Estimates for ideal, clean interfaces

| Compound | Theory | Remark | Work of separation [J/m²] |
|---|---|---|---|
| CsAu (110) [Pm-3m] with a LaLuO3 (100) [Pnma] overlayer | ML-estimated r2SCAN+rVV10 | - | 0.85 |
| W5Si3 (110) [I4/mcm] with a TmMg (100) [Pm-3m] overlayer | ML-estimated r2SCAN+rVV10 | - | 3.53 |
| La (100) [Fm-3m] with an Y2C3 (100) [I-43d] overlayer | ML-estimated r2SCAN+rVV10 | - | 2.45 |
| SrZrO3 (001) [Pnma] with a Tc (0001) [P6_3/mmc] overlayer | ML-estimated r2SCAN+rVV10 | this method failed a lab check: work of separation | 1.84 |